Machine-learning estimates, not calculations

At the estimated HSE06 level, the nearest-neighbour pair of one Ga atom in place of a host In atom and a vacancy left by a missing In atom in bixbyite In2O3 (remark: shallow levels aren't counted) shows a ε(0/-3) above the valence band maximum of 2.16 eV.
According to estimated HSE06, Re on C's site next to Se on C's site in 4H-SiC (P63mc) (remark: shallow levels aren't counted) has a transition level for 0/-1 relative to the VBM of 3.04 eV.
According to estimated HSE06, the P_Si-Cu_i pair in α-quartz SiO2 (remark: shallow levels aren't counted) has a position of the 0/-2 level above the VBM of 7.15 eV.
According to ML-HSE06, the Na interstitial adjacent to C on the Te sublattice in ZnTe (F-43m) (remark: shallow levels aren't counted) has a +1/-1 level, VBM-referenced of 0.05 eV.
According to ML-predicted HSE06, a complex of the Cl_N substitutional defect and the O-on-N substitution at nearest-neighbour separation in wurtzite AlN (remark: shallow levels aren't counted) has a ε(+3/+1) − E_V of 3.8 eV.
At the surrogate HSE06 level, a complex of an O atom occupying a C site and interstitial N in cubic diamond (C) (remark: shallow levels aren't counted) shows a +1/0 thermodynamic level (from VBM) of 1.8 eV.
According to ML-HSE06, substitutional F on the O site as a nearest neighbour of one Ta atom in place of a host Sc atom in cubic Sc2O3 (remark: shallow levels aren't counted) has a transition level above valence band (+1/0) of 5 eV.
At the surrogate HSE06 level, interstitial nitrogen beside a fluorine atom occupying an oxygen site in beta-Ga2O3 (C2/m) (remark: shallow levels aren't counted) shows a transition level for +1/0 relative to the VBM of 1.91 eV.
At the ML-HSE06 level, a nearest-neighbor pair of a F_Si substitution and substitutional gold on the germanium sublattice in SiGe, ordered as zinc blende (the real alloy is random) (remark: shallow levels aren't counted) shows a 0/-1 charge-state transition energy above the VBM of 0.85 eV.
According to ML-estimated HSE06, one Sr atom in place of a host Hf atom and Al on the Hf sublattice side by side in polar orthorhombic HfO2 (Pca21) (remark: shallow levels aren't counted) has a -1/-3 level, VBM-referenced of 1.87 eV.
According to ML-HSE06, a S_Ge substitution beside Ag substituting for Ge in germanium (remark: shallow levels aren't counted) has a (0/-1) level measured from the valence band maximum of 0.59 eV.
At the estimated HSE06 level, the first-neighbour pair formed by Cr at an interstitial site and a single N atom replacing Si in c-Si (remark: shallow levels aren't counted) shows a +1/0 level, VBM-referenced of 0.23 eV.
At the surrogate HSE06 level, Be on La's site next to a vacancy of O in hexagonal La2O3 (remark: shallow levels aren't counted) shows a ε(-1/-2) referenced to the valence band edge of 4.88 eV.
At the estimated HSE06 level, the first-neighbour pair formed by Be occupying one Zr site and N at a site normally held by O in monoclinic ZrO2 (P21/c) (remark: shallow levels aren't counted) shows a +5/+3 thermodynamic level (from VBM) of 0.99 eV.
According to ML-predicted HSE06, a vacancy of O next to interstitial Cr in rutile TiO2 (P42/mnm) (remark: shallow levels aren't counted) has a transition level above valence band (+5/+4) of 1.42 eV.
At the ML-HSE06 level, interstitial iron beside an arsenic atom occupying a phosphorus site in zinc-blende InP (remark: shallow levels aren't counted) shows a ε(+1/0) − E_V of 0.99 eV.
At the ML-predicted HSE06 level, molybdenum substituting for hafnium next to silicon on the hafnium site in hafnon (HfSiO4) (remark: shallow levels aren't counted) shows a position of the -2/-3 level above the VBM of 5.84 eV.
At the ML-estimated HSE06 level, the Sc_Be-Sc_Be complex in bromellite (BeO) (remark: shallow levels aren't counted) shows a 0/-1 charge-state transition energy above the VBM of 8.22 eV.
At the ML-predicted HSE06 level, Sn substituting for Al and interstitial Cu on neighbouring sites in sapphire (Al2O3) (remark: shallow levels aren't counted) shows an energy of the +4/+3 transition above the valence band top of 0.29 eV.
At the surrogate HSE06 level, yttrium on the boron site next to a fluorine atom at an interstitial site in zinc-blende BN (remark: shallow levels aren't counted) shows a transition level above valence band (+1/0) of 1.35 eV.
At the estimated HSE06 level, Mo substituting for W adjacent to a single Ag atom replacing W in 2H-WSe2 (P63/mmc) (remark: shallow levels aren't counted) shows a 0/-1 level relative to the VBM of 0.52 eV.
According to ML-estimated HSE06, a K interstitial next to a vanadium interstitial in rutile GeO2 (remark: shallow levels aren't counted) has a (+2/+1) level relative to the valence band maximum of 3.07 eV.
At the ML-estimated HSE06 level, C on the Hf site paired with an In atom occupying a Hf site in Hf0.5Zr0.5O2 in hafnia's polar orthorhombic form, with Hf and Zr in alternate (001) planes (remark: shallow levels aren't counted) shows a +1/0 level, VBM-referenced of 0.97 eV.
At the ML-HSE06 level, the Te_N-V_N pair in β-Si3N4 (remark: shallow levels aren't counted) shows a (-1/-2) level measured from the valence band maximum of 4.58 eV.
According to ML-predicted HSE06, lithium substituting for gallium paired with a Sn_Ga substitution in wurtzite GaN (remark: shallow levels aren't counted) has a thermodynamic +1/0 level above the valence band of 0.22 eV.
According to ML-HSE06, a complex of a F_O substitution and molybdenum replacing a tin atom in alpha-SnO (P4/nmm) (remark: shallow levels aren't counted) has a +3/+2 level relative to the VBM of 0.08 eV.
According to surrogate HSE06, one Mn atom in an interstitial position and the Li_Y substitutional defect side by side in cubic Y2O3 (Ia-3) (remark: shallow levels aren't counted) has a (+3/+2) level measured from the valence band maximum of 0.36 eV.
At the surrogate HSE06 level, one Cu atom in an interstitial position directly beside the V_Zn defect in zinc-blende ZnS (remark: shallow levels aren't counted) shows a ε(+2/+1) − E_V of 0.06 eV.